crystal; space group; system; functional; remark; result
monoclinic AlGaBi2Se3S3; Pm, monoclinic; -; ML-r2SCAN+rVV10; without LO-TO splitting; ω_max(Γ) 477 1/cm
Ba0.5Pb0.5HfO3/SrTi0.25Ge0.75O3 on LaAl0.75Sc0.25O3(001); -; -; an ML model of a dielectric-dependent hybrid with spin–orbit coupling; this method failed a lab check; electron barrier from Ba0.5Pb0.5HfO3 into SrTi0.25Ge0.75O3 -0.2 eV
tetragonal La2CuN2; I4/mmm, tetragonal; (112) surface; ML-r2SCAN meta-GGA; -; surface energy 0.9 J m⁻²
tetragonal AcMg2Al2; I4/mmm, tetragonal; -; ML-r2SCAN meta-GGA; -; predicted band gap 0.0 eV
Ag2InGaO4; I-42m; (110) surface; ML-r2SCAN meta-GGA; -; VBM depth below vacuum 5.9 eV
orthorhombic Rb12Ir3MoF28; Immm, orthorhombic; -; ML-r2SCAN meta-GGA; -; modulus of rigidity (G) 10 GPa
cubic BeS(110)/orthorhombic Ba2ZnBi2(010) stack; -; -; ML-r2SCAN+rVV10 with HSE06 band edges; -; hole barrier from BeS into Ba2ZnBi2 -3.5 eV
BaNb2O6; P-31m; -; ML-r2SCAN meta-GGA; without LO-TO splitting; ω_max(Γ) 733 1/cm